glassy Co–W–B (58 at.% Co, 5 at.% W and 37 at.% B)
functional: ML-DFT (r2SCAN)
remark: a learned potential made the glass; the modulus is about 15% above a fully relaxed glass's
elastic modulus (E): 226 GPa

Ge–As–Se glass (26 at.% Ge, 39 at.% As and 35 at.% Se)
functional: ML-r2SCAN+rVV10
remark: a learned potential made the glass
elastic modulus (E): 26 GPa

AlHfSiOx glass (Al:Hf:Si = 60:28:12)
functional: ML-r2SCAN+rVV10
remark: a learned potential made the glass
elastic modulus (E): 142 GPa

glassy Ti–Nb (61 at.% Ti and 39 at.% Nb, mass density 2.430 g cm⁻³)
functional: ML-r2SCAN+rVV10
remark: a learned potential made the glass
elastic modulus (E): 101 GPa

amorphous Sb52As11Te37
functional: ML-r2SCAN+rVV10
remark: a learned potential made the glass
elastic modulus (E): 25 GPa

W–P glass (19 at.% W and 81 at.% P)
functional: ML-r2SCAN+rVV10
remark: a learned potential made the glass
elastic modulus (E): 87 GPa

TaTiBaOx glass (Ta:Ti:Ba = 63:19:18)
functional: ML-r2SCAN+rVV10
remark: a learned potential made the glass
elastic modulus (E): 81 GPa

tin zinc indium oxide glass (Sn0.52Zn0.25In0.23O1.635)
functional: ML-r2SCAN+rVV10
remark: a learned potential made the glass
elastic modulus (E): 117 GPa

Hf-Lu-Si-O-N glass (cation ratio Hf:Lu:Si = 68:22:10, N/(N+O) = 0.6)
functional: ML-r2SCAN+rVV10
remark: a learned potential made the glass
elastic modulus (E): 154 GPa

Al-Si-O-N glass (cation ratio Al:Si = 54:46, N/(N+O) = 0.22)
functional: ML-r2SCAN+rVV10
remark: a learned potential made the glass
elastic modulus (E): 142 GPa

Al-In-Ba-O-N glass (cation ratio Al:In:Ba = 64:22:14, N/(N+O) = 0.46)
functional: ML-r2SCAN+rVV10
remark: a learned potential made the glass
elastic modulus (E): 120 GPa

amorphous C47H21P21O11 at 2.649 g/cm³
functional: ML-r2SCAN+rVV10
remark: a learned potential made the glass
elastic modulus (E): 249 GPa

Al-Si-La-O-N glass (cation ratio Al:Si:La = 78:15:7, N/(N+O) = 0.46)
functional: ML-r2SCAN+rVV10
remark: a learned potential made the glass
elastic modulus (E): 176 GPa

SiBaOx glass (Si:Ba = 78:22)
functional: ML-r2SCAN+rVV10
remark: a learned potential made the glass
elastic modulus (E): 56 GPa

Zn-Ga-In-O glass (cation ratio Zn:Ga:In = 80:17:3)
functional: ML-r2SCAN+rVV10
remark: a learned potential made the glass
elastic modulus (E): 91 GPa

Nb–Si glass (56 at.% Nb and 44 at.% Si, mass density 2.467 g cm⁻³)
functional: ML-r2SCAN+rVV10
remark: a learned potential made the glass
elastic modulus (E): 193 GPa